1. Ge (110) with a CuSe₂ overlayer: ML-DFT-r2SCAN interface energy 0.22 J/m²
2. YTaO4 (I41/amd), interstitial Ta: ML-r2SCAN with HSE06 band edges (remark: further charges may be stable) transition level above valence band (0/-1) 5.12 eV
3. Ca2Y2MgGa4O12 (Pnma): ML-HSE06, on the structure from r2SCANh electronic permittivity in HSE06 3.59
4. In0.4375Ga0.5625As0.625P0.375/Al0.8125Ga0.1875As on GaAs(001): ML-HSE06+SOC (remark: this method failed a lab check) hole barrier from the first layer into the second 0.41 eV
5. amorphous S96Ti4 oxynitride with 14% N: an ML model of a learned potential density 3.00 g/cm³
6. V6MnSb (Pm-3): ML-DFT-PBEsol shear modulus 86 GPa
7. Ca₂Sc₂GeO₇ (P-42₁m): ML-DFT-r2SCAN shear modulus 55 GPa
8. Ca3Pd7B2 (R-3m), (10-14) surface: ML-DFT-r2SCAN surface energy 1.29 J/m2
9. Sr₁₀In₁₀Ag₆Ge₁₅Au₉ (R-3m), single Ge ↔ Au site swap, charge: 0: ML-DFT-r2SCAN energy to exchange two nearby atoms 0.16 eV
10. K₃NbO₄ (P-1): ML-DFT-r2SCAN (remark: without LO-TO splitting) highest zone-center phonon 819 cm-1
11. SrSc₃Ge₃B₃O₁₈ (Pnnm): ML-DFT-r2SCAN hole mass 6.7 m_e
12. La6Y2Mn3BiS10O5 (P3m1): ML-DFT-r2SCAN formation energy -2.53 eV/atom
13. K2Al4S7 (P-1): ML-DFT-PBEsol shear modulus 11.7 GPa
14. InAs₀.₆₂₅P₀.₃₇₅/In₀.₉₃₇₅Al₀.₀₆₂₅As₀.₃₁₂₅P₀.₆₈₇₅ heterojunction on a (001) InP substrate: ML-HSE06+SOC (remark: this method failed a lab check) hole barrier from the first layer into the second 0.24 eV
15. Rb₂SF₄(100) (P4/mmm): ML-r2SCAN+rVV10 ionization potential 4.39 eV
16. bilayer BaCNSBr(H2O): ML-r2SCAN+rVV10 (remark: this method failed a lab check) work of separation 0.510 J/m²
17. ErPd₂Si(210) (Pnma): ML-DFT-r2SCAN surface energy 1.49 J/m2
18. Rb₂U₂Zn₂AgS₉ (P-1): ML-r2SCAN+rVV10 electron effective mass 10.3 m_e
19. amorphous In22Ge15Te56S7: ML-r2SCAN+rVV10 (remark: a learned potential made the glass) density 5.51 g/cm³
20. wolframite-structured ZnWO₄ (010) with an Ag (001) overlayer: ML-r2SCAN+rVV10 with HSE06 band edges electron barrier 0.53 eV
21. Rb₂Sr₅VP₂O₁₃ (P2/c): ML-r2SCANh static dielectric constant 11.5
22. Ru₂O₅ (P2₁/c): ML-DFT-HSE06 estimated band gap 1.16 eV
23. NiCu₂(0001) (P-3m1): ML-DFT-r2SCAN surface energy 1.69 J/m2
24. ScGa₁₂Ni₈Ru(01-12) (R3): ML-BEEF-vdW, on RPBE's structures adsorption energy of O by BEEF-vdW -0.90 eV